ML-r2SCAN gives the Os impurity in Pt at T = 450 K an intergranular segregation free energy of 0.00 eV. ML-r2SCAN gives the 4H-SiC (0001)/TiCu2Al interface a specific interfacial energy of 1.96 J/m2. ML-r²SCAN+rVV10 predicts that H13C13N2O2F2 (space group Cmmm) has a hole eff. mass of 6.8 m₀. ML-r²SCAN+rVV10 with HSE06 band edges gives Pt(001) on AlPO4(10−12) (berlinite structure) an n-type Schottky barrier height of 3.66 eV. ML-r2SCAN gives crystalline TaZrN2 on top of amorphous Al2O3 (remark: a learned potential made the glass) an unrelaxed work of separation of 1.06 J/m2. an ML model of a dielectric-dependent hybrid + spin-orbit coupling predicts that β-Al1.25In0.25Ga0.5O3/β-AlIn0.25Ga0.75O3 on β-Al0.25Ga1.75O3(010) (remark: this method failed a lab check) has a valence band step from β-AlIn0.25Ga0.75O3 to β-Al1.25In0.25Ga0.5O3 of -0.06 eV. ML-r2SCAN gives Zn3Ta on top of amorphous HfO2 (remark: a learned potential made the glass) an unrelaxed work of separation of 1.18 J/m2. ML-r2SCAN gives LuSc2P3 (space group No. 164) a formation energy per atom of -1.73 eV atom⁻¹. ML-r²SCAN+rVV10, quasi-harmonic to first order predicts that Ti2O(SO3)(SO4) (space group No. 15) has an average linear CTE at 300 K (r2SCAN) of 13.4 10⁻⁶/K. ML-HSEsol gives Cs2O3 (space group Cmc21) a high-frequency dielectric constant of 2.57. ML-RPBE gives the (116) facet of Mg2Sc3P3 (space group No. 71) a RPBE adsorption energy of O of -2.41 eV. ML-r²SCAN+rVV10 gives La2Mg15Zn7IrO27 (space group P21/c) a formation energy per atom of -2.57 eV atom⁻¹. ML-r2SCAN predicts that BaLa6Mg11Ga3Pt9 (space group No. 64) has an unscreened plasma frequency of 2.28 eV. ML-r2SCAN predicts that the diamond (111)/Ru2B3 interface has a specific interfacial energy of 3.37 J/m2. ML-r2SCAN predicts that SiO2/HfO2 (amorphous, oxide dipole layer with Sr/Ac = 75/25) (remark: a learned potential made the glass; this method failed a lab check; the HfO2 is largely crystalline) has a V_th shift of -1.047 V. ML-HSE06 + spin-orbit coupling predicts that an In0.75Ga0.25As/Zn0.25Mg0.75Se heterostructure on AlAs0.875Sb0.125(001) (remark: this method failed a lab check) has a conduction band step from In0.75Ga0.25As to Zn0.25Mg0.75Se of 0.93 eV.